Estimated by a model fitted to DFT

Task: estimate the estimated r2SCAN+rVV10 result for cubic Mg2Ge (111) grown on cubic GaAs (111)B.
Answer: work of separation 1.22 J/m²

Task: estimate the estimated r2SCAN+rVV10 result for Cmcm LaRh(001) on I4/mcm RbN3(001) (remark: this method failed a lab check: work of separation).
Answer: work of separation 0.83 J/m²

Q: What does estimated r2SCAN+rVV10 give for Cmcm ZrSi2(001) on Fm-3m InTe(111)?
A: The work of separation is 1.14 J/m².

Q: What does estimated r2SCAN+rVV10 give for cubic CuAu3 (111) grown on rhombohedral Ba3P2O8 (0001) (remark: this method failed a lab check: work of separation)?
A: The work of separation is 0.52 J/m².

Task: estimate the estimated r2SCAN+rVV10 result for Pm-3m BaNbO3(110) on P63/mmc V2AlC(0001).
Answer: work of separation 2.43 J/m²

Task: estimate the estimated r2SCAN+rVV10 result for hexagonal NbN (10-10) grown on cubic K3AuO (110) (remark: this method failed a lab check: work of separation).
Answer: work of separation 0.67 J/m²

Q: What does estimated r2SCAN+rVV10 give for I4/mmm Y2BiO2(001) on Pm-3m Na3OCl(100) (remark: this method failed a lab check: work of separation)?
A: The work of separation is 1.3 J/m².

Q: What does estimated r2SCAN+rVV10 give for Al(001) on O-ended PdCoO2(0001) (delafossite structure) (remark: this method has passed no lab check, and failed one on pairs that react)?
A: The work of separation is 4.39 J/m².

Task: estimate the estimated r2SCAN+rVV10 result for cubic ScSe (100) grown on tetragonal In (001).
Answer: work of separation 0.81 J/m²

Task: estimate the estimated r2SCAN+rVV10 result for tetragonal CoGa3 (001) grown on cubic YNiSb (100) (remark: this method failed a lab check: work of separation).
Answer: work of separation 2.31 J/m²

Q: What does estimated r2SCAN+rVV10 give for cubic KF (100) grown on monoclinic ZrS3 (001)?
A: The work of separation is 0.22 J/m².

Task: estimate the estimated r2SCAN+rVV10 result for cubic ScSb (100) grown on tetragonal Zr3Te (110).
Answer: work of separation 2.22 J/m²